Machine-learning estimates, not calculations

| Formula | Method | Remark | Work per unit area to separate the interface into two free surfaces [J/m2] |
|---|---|---|---|
| P63/mcm Ta5N6(0001) on P3112 V6C5(0001) | ML-r²SCAN+rVV10 | - | 3.45 |
| β-BeO2H2(011) covered by hexagonal Ti2AlC(0001) | ML-r²SCAN+rVV10 | this method failed a lab check: work of separation | 1.75 |
| Im-3m W(110) on Pmn21 Cu2CdSiSe4(010) | ML-r²SCAN+rVV10 | this method failed a lab check: work of separation | 1.93 |
| titanium dioxide (112) (I41/amd) covered by orthorhombic Pd3Te2(010) | ML-r²SCAN+rVV10 | this method failed a lab check: work of separation | 0.75 |
| tetragonal potassium tetrafluoroaluminate (001) covered by pyrochlore bismuth iridate (100) | ML-r²SCAN+rVV10 | this method failed a lab check: work of separation | 0.8 |
| cubic lead selenide (110) covered by cubic iron(II,III) oxide (100) | ML-r²SCAN+rVV10 | this method failed a lab check: work of separation | 0.8 |
| zinc-blende beryllium telluride (110) covered by hexagonal BaAg5(0001) | ML-r²SCAN+rVV10 | this method failed a lab check: work of separation | 0.77 |
| antifluorite potassium sulfide (111) covered by marcasite-type nickel diantimonide (101) | ML-r²SCAN+rVV10 | this method failed a lab check: work of separation | 0.39 |
| Fm-3m Al(111) on Pm-3m ErMg(100) | ML-r²SCAN+rVV10 | - | 2.47 |
| zircon-type NbBO4(110) covered by tetragonal strontium disulfide (112) | ML-r²SCAN+rVV10 | - | 0.74 |
| hexagonal rhenium(0001) covered by monoclinic CuAl(10-1) | ML-r²SCAN+rVV10 | - | 3.75 |
| rhombohedral AgScO2(01-12) covered by orthorhombic zinc silicon nitride (100) | ML-r²SCAN+rVV10 | - | 1.73 |
| P63/mmc AuSn(10-10) on I-42m Ag2ZnSnS4(001) | ML-r²SCAN+rVV10 | this method failed a lab check: work of separation | 0.87 |
| R-3c LaCuO3(01-12) on Pm-3m TbHg(100) | ML-r²SCAN+rVV10 | - | 7.06 |
| orthorhombic ScAlN2(110) [wurtzite (10-10)] covered by fcc cobalt(110) | ML-r²SCAN+rVV10 | this method failed a lab check: work of separation | 2.28 |
| β-Mg2Si(110) covered by rhombohedral RbLaS2(10-14) | ML-r²SCAN+rVV10 | - | 0.83 |